Every entry in this file is a machine-learned estimate of what the listed functional would return, not a calculated or measured result. Some random noise has been added.

Evaluating the interfacial segregation energy (energy at the preferred interface site, taking the semiconductor interior as zero) for the RhTe2 (relaxed from COD 1538719)/Ge(110) heterointerface hosting an interstitial O atom (remark: an idealized interface) with ML-predicted r2SCAN gives 0.0 eV.
For the NiAl(110)/ZrSi(111) (FeB structure) boundary decorated with Cl at 0.61 monolayer coverage (remark: this method has passed no lab check, and failed one on pairs that react), the ML-predicted r2SCAN+rVV10 work of separation is 0.5 J/m2.
The relaxed separation energy per unit area for GaN(10-10) (wurtzite structure) covered first with an amount of C equivalent to 3/4 ML and then with Nb(110) (remark: this method failed its lab check), according to ML-predicted r2SCAN+rVV10, is about 1.91 J/m².
ML-predicted r2SCAN work of separation for Pd(001) deposited over 12.9 atoms of H per square nanometre on YOF(0001) (rhombohedral oxyfluoride structure) (remark: not checked against measurements): 0.2 J/m².
Note that the ML-predicted HSE06 binding energy (separated minus paired, all defects neutral) for the H_O substitutional defect next to an interstitial Nb atom in Al2O3 (C2/m) is 2.47 eV.
The ML-predicted HSE06 result for the defect-defect binding energy of S substituting for N next to an interstitial Hf atom in cubic BN (remark: all defects neutral) is -0.20 eV.
Modelling ZnSe (F-43m) with Cr substituting for Zn sitting right next to the Ti interstitial with ML-predicted HSE06, one finds that the neutral complex binding energy is 2.26 eV.
In the ML-predicted r2SCAN description of one Ga atom in place of a host Ge atom located at the Ge(001)/Mo boundary (remark: an idealized interface), the interface segregation energy is about -0.7 eV.
In this work, the best-site segregation energy (interface minus semiconductor interior) for the Ge-on-Si substitution at the interface of Si(001) with an overlayer of Na (remark: an idealized interface) at the ML-predicted r2SCAN level is about -0.4 eV.
